Machine-learning estimates, not calculations

crystal	theory	remark	result
P6/mmm LaZn5(10-10) on Cmc21 Bi2GeO5(110)	surrogate r2SCAN+rVV10	this method failed a lab check: work of separation	work of separation per unit area 2.35 J m-2
P-6m2 WC(10-10) on Fd-3m Bi2Ir2O7(100)	surrogate r2SCAN+rVV10	-	work of separation per unit area 1.65 J m-2
tetragonal YSi2(001)/Cu2ZnGeS4(001) junction	surrogate r2SCAN+rVV10	this method failed a lab check: work of separation	work of separation per unit area 0.95 J m-2
TiAl(110)/Ni3Ge(100) junction	surrogate r2SCAN+rVV10	-	work of separation per unit area 5.1 J m-2
Ga(111)/Nb3Te4(10-10) junction	surrogate r2SCAN+rVV10	-	work of separation per unit area 1.25 J m-2
hexagonal Co(10-11)/Zn(0001) junction	surrogate r2SCAN+rVV10	-	work of separation per unit area 3.21 J m-2
NiSi2(111)/CuScS2(11-20) junction	surrogate r2SCAN+rVV10	this method failed a lab check: work of separation	work of separation per unit area 1.07 J m-2
MgO(100)/KAs(001) junction	surrogate r2SCAN+rVV10	-	work of separation per unit area 0.3 J m-2
LaGa2(10-12)/MoB(001) junction	surrogate r2SCAN+rVV10	-	work of separation per unit area 2.56 J m-2
interface between La(001) and B-terminated W2B(001) (CuAl2 type)	surrogate r2SCAN+rVV10	this method has passed no lab check, and failed one on pairs that react	interface separation energy 3.09 J m-2
Fm-3m Pt(100) on Pnma Sb2S3(100)	surrogate r2SCAN+rVV10	this method failed a lab check: work of separation	work of separation per unit area 1.96 J m-2
HoAs(100)/BeO(11-20) junction	surrogate r2SCAN+rVV10	this method failed a lab check: work of separation	work of separation per unit area 0.61 J m-2
TaNi3(001)/Ca2AsI(0001) junction	surrogate r2SCAN+rVV10	this method failed a lab check: work of separation	work of separation per unit area 0.6 J m-2
NaNO3(10-11)/tetragonal HfO2(100) junction	surrogate r2SCAN+rVV10	-	work of separation per unit area 0.78 J m-2
Cu(111)/NbAu2(10-10) junction	surrogate r2SCAN+rVV10	-	work of separation per unit area 3.76 J m-2
Y2C3(110)/ThRh3(110) junction	surrogate r2SCAN+rVV10	-	work of separation per unit area 3.65 J m-2